Surrogate-model predictions

compound & functional & remark & work of separation [J/m²] \\
\hline
tetragonal MoB(001) on a cubic AlP(110) substrate & ML-predicted r2SCAN+rVV10 & this method failed a lab check: work of separation & 1.93 \\
V(110)–TiAl-terminated Ti$_3$AlC(111) interface & ML-predicted r2SCAN+rVV10 & this method has passed no lab check, and failed one on pairs that react & 4.78 \\
trigonal Ta$_2$C(0001) on a tetragonal FePt(101) substrate & ML-predicted r2SCAN+rVV10 & - & 5.08 \\
Au(001)–MgF$_2$(110) interface & ML-predicted r2SCAN+rVV10 & this method failed a lab check: a work of adhesion's change between two substrates & 0.53 \\
cubic ScS(100) on a cubic LaP(100) substrate & ML-predicted r2SCAN+rVV10 & this method failed a lab check: work of separation & 0.82 \\
H-phase Ti$_2$AlN(0001) on a hexagonal Pt$_2$B(10$\bar{1}$0) substrate & ML-predicted r2SCAN+rVV10 & - & 5.62 \\
tetragonal TaAs(001) on a t-HfO$_2$(001) substrate & ML-predicted r2SCAN+rVV10 & this method failed a lab check: work of separation & 1.33 \\
V(110) on TiO2-ended BaTiO3(001) (cubic perovskite structure) & ML-predicted r2SCAN+rVV10 & this method failed a lab check: a work of adhesion's change between two substrates & 3.42 \\